Surrogate-model predictions

Q: What does ML-HSE06 give for Mg substituting for Hf next to Se substituting for O in monoclinic HfO2 (P21/c) (remark: shallow levels aren't counted)?
A: The ε(+6/+4) − E_V is 0.49 eV.

Q: What does ML-estimated r2SCAN give for Pt_i with charge +1 in α-Al2O3?
A: The kinetic barrier to long-range diffusion is 1.81 eV.